Output of a DFT surrogate for possibly hypothetical materials.

ML-r²SCAN+rVV10 with HSE06 band edges predicts that Cl incorporated on the Se sublattice in BaSe2 in C2/c, #15 (remark: further charges may be stable) has an acceptor ionization energy (0/1−) of 0.9 eV. ML-r²SCAN+U gives CoYF6 in R-3 an effective mass of a hole (m*h) of 22 m₀. ML-r²SCAN+U predicts that SrPdPt2O6 in P21/m, #11 (temp. 300 K) has an isotope-pure lattice thermal conductivity (LTC) of 24 W/m-K. ML-r²SCAN+rVV10 gives a (100) slab of CsNiPaS3 in P21/m, #11 a surface energy per unit area of 0.4 J/m². ML-r²SCAN+rVV10 gives Ti11Si8Te65Se16 glass (remark: a learned potential made the glass) a density ρ of 5.0 g/cm^3. ML-DFT-r2SCAN predicts that MgPtMoO6 in P312 has a modulus of rigidity of 65 GPa. ML-DFT-r2SCAN predicts that the amorphous HfSiO4–crystalline NbN interface (remark: a learned potential made the glass; this method failed a lab check) has an effective metal work function of 3.9 eV. ML-DFT-r2SCAN predicts that Mg6Pd2Tl in Immm, #71 has an ωp of 4.4 eV. ML-r²SCAN with hybrid band edges gives amorphous Hf0.7Ta0.3O2.15 in contact with SiGe3 (remark: a learned potential made the glass; this method failed a lab check) a conduction band discontinuity (Hf0.7Ta0.3O2.15 minus SiGe3) of 1.9 eV. ML-r²SCAN+rVV10 predicts that a neutral Nb vacancy defect in Nb5Te6S4 in C2/m, #12 (in the niobium-rich limit) has a formation energy of 4.0 eV. ML-r²SCAN with HSE06 band edges gives 4H-SiC(000-1) contacted by NbAu2 (remark: this method failed a lab check) an electron barrier height of 1.5 eV. ML-DFT-r2SCAN predicts that BiMgO3 in R3 (remark: without LO-TO splitting) has a maximum zone-center phonon frequency (no LO-TO splitting) of 593 1/cm. ML-DFT-r2SCAN gives Al2In3Si2Pd7 in Im-3m a heat of formation of -0.6 eV atom⁻¹. ML-DFT-HSE06 gives CuGeSi3As3 in Pmn21, #31 an estimated bandgap of 0.5 eV. ML-RPBE predicts that a (001) slab of U2RuGa8 in P4/mmm, #123 has a RPBE ΔE_ads(*C) of 2.6 eV. ML-r²SCAN+rVV10 gives IrInH6 in C2, #5 an estimated bandgap of 2.9 eV. ML-HSE06 + SOC predicts that the junction between InAs and Al0.8125Ga0.1875As0.1875Sb0.8125 (substrate: GaSb(001)) (remark: this method failed a lab check) has a conduction-band edge of Al0.8125Ga0.1875As0.1875Sb0.8125 above that of InAs of 1.3 eV. ML-r²SCAN with HSE06 band edges predicts that c-BN(001) contacted by PtSi (remark: this method failed a lab check) has an electron barrier height of 3.1 eV. ML-DFT-r2SCAN predicts that Gd5SiN4 in Immm has a bulk elastic modulus of 129 GPa. ML-r²SCAN+U gives Rb5OsO6 in P1, #1 an orientation-averaged linear expansion coefficient α(300 K) of 23 ppm/°C. ML-r²SCAN+rVV10 with HSE06 band edges predicts that CoAl(110) on KBr(110) (rock salt structure) has an electron barrier height of 2.3 eV. ML-DFT-HSE06 gives Ag16In15TiS24Se8 in P1, #1 an estimated bandgap of 0.9 eV. ML-r²SCAN with HSE06's shift predicts that a-Ge–Mg–Si–O (25.6 at.% Ge, 5.3 at.% Mg, 4.2 at.% Si and 64.9 at.% O) (remark: a learned potential made the glass; this method failed a lab check) has an estimated optical band gap Eg from the Tauc plot of 4.5 eV. ML-DFT-r2SCAN gives a (10-17) slab of Y3Rh8Sn in R3m, #160 a work function Φ of 3.8 eV.